Machine-learning estimates for materials that may not exist.

an ML model of a learned potential run on amorphous Mg–Ge–Te–Se (18 at.% Mg, 23 at.% Ge, 15 at.% Te and 44 at.% Se) finished: density (d) = 4.27 g/cm³
an ML model of a learned potential run on amorphous Ge–Si–As–Te–S (15 at.% Ge, 26 at.% Si, 11 at.% As, 10 at.% Te and 38 at.% S) finished: density (d) = 2.89 g/cm³
an ML model of a learned potential run on amorphous Si-Ta-O-N (cation ratio Si:Ta = 79:21, N/(N+O) = 0.18) finished: density (d) = 3.50 g/cm³
an ML model of a learned potential run on amorphous Si67Al22Pa11 oxynitride with 12% N finished: density (d) = 2.84 g/cm³
an ML model of a learned potential run on amorphous SiMgYOx (Si:Mg:Y = 43:29:28) finished: density (d) = 3.46 g/cm³
an ML model of a learned potential run on amorphous Si–As–Te (17 at.% Si, 21 at.% As and 62 at.% Te) finished: density (d) = 4.83 g/cm³
an ML model of a learned potential run on amorphous SiSrTiTaOx (Si:Sr:Ti:Ta = 59:28:7:6) finished: density (d) = 3.36 g/cm³
an ML model of a learned potential run on amorphous La68Si26Sr6 oxynitride with 40% N finished: density (d) = 5.44 g/cm³
an ML model of a learned potential run on amorphous Ge–Sb–Se (6 at.% Ge, 19 at.% Sb and 75 at.% Se) finished: density (d) = 4.71 g/cm³
an ML model of a learned potential run on amorphous Si-Al-O-N (cation ratio Si:Al = 65:35, N/(N+O) = 0.4) finished: density (d) = 2.76 g/cm³
an ML model of a learned potential run on amorphous Si–Te–Se (32 at.% Si, 39 at.% Te and 29 at.% Se) finished: density (d) = 3.75 g/cm³
an ML model of a learned potential run on amorphous Ta52As48 oxynitride with 10% N finished: density (d) = 5.46 g/cm³
an ML model of a learned potential run on amorphous Ga–Ge–Se (30 at.% Ga, 11 at.% Ge and 59 at.% Se) finished: density (d) = 4.51 g/cm³
an ML model of a learned potential run on amorphous SiYAlOx (Si:Y:Al = 46:34:20) finished: density (d) = 3.44 g/cm³
an ML model of a learned potential run on amorphous Si-Ti-La-O-N (cation ratio Si:Ti:La = 91:6:3, N/(N+O) = 0.1) finished: density (d) = 2.44 g/cm³
an ML model of a learned potential run on amorphous S74Ta23Al3 oxide finished: density (d) = 3.78 g/cm³
an ML model of a learned potential run on amorphous Ga–Ge–S (53 at.% Ga, 14 at.% Ge and 33 at.% S) finished: density (d) = 4.12 g/cm³
an ML model of a learned potential run on amorphous Al-Si-Mg-La-O-N (cation ratio Al:Si:Mg:La = 45:32:12:11, N/(N+O) = 0.13) finished: density (d) = 3.28 g/cm³
an ML model of a learned potential run on amorphous Sb40Si60 finished: density (d) = 4.47 g/cm³
an ML model of a learned potential run on amorphous Gd69Si28Y3 oxide finished: density (d) = 5.07 g/cm³
an ML model of a learned potential run on amorphous gallium lanthanum oxide (Ga₀.₉₄La₀.₀₆O₁.₅) finished: density (d) = 4.43 g/cm³
an ML model of a learned potential run on amorphous Ge–Sb–Te–Se (44 at.% Ge, 5 at.% Sb, 22 at.% Te and 29 at.% Se) finished: density (d) = 5.04 g/cm³
an ML model of a learned potential run on amorphous SrSiMgOx (Sr:Si:Mg = 67:23:10) finished: density (d) = 4.00 g/cm³
an ML model of a learned potential run on amorphous Ge–As–S (11 at.% Ge, 3 at.% As and 86 at.% S) finished: density (d) = 2.21 g/cm³
an ML model of a learned potential run on amorphous aluminum gallium lanthanum oxide (Ga/(Al+Ga+La) = 0.23, La/(Al+Ga+La) = 0.04) finished: density (d) = 3.47 g/cm³
an ML model of a learned potential run on amorphous Ga–Ge–As–S (7 at.% Ga, 14 at.% Ge, 41 at.% As and 38 at.% S) finished: density (d) = 3.72 g/cm³
an ML model of a learned potential run on amorphous Si-Mg-O-N (cation ratio Si:Mg = 50:50, N/(N+O) = 0.23) finished: density (d) = 2.76 g/cm³
an ML model of a learned potential run on amorphous Ta54Si33Sc13 oxide finished: density (d) = 5.08 g/cm³
an ML model of a learned potential run on amorphous Ge–Si–Te (30 at.% Ge, 25 at.% Si and 45 at.% Te) finished: density (d) = 4.64 g/cm³
an ML model of a learned potential run on amorphous SiYMgOx (Si:Y:Mg = 61:25:14) finished: density (d) = 3.13 g/cm³
an ML model of a learned potential run on amorphous LaSiTiOx (La:Si:Ti = 62:34:4) finished: density (d) = 5.10 g/cm³
an ML model of a learned potential run on amorphous Sc-Si-La-O-N (cation ratio Sc:Si:La = 41:40:19, N/(N+O) = 0.37) finished: density (d) = 4.10 g/cm³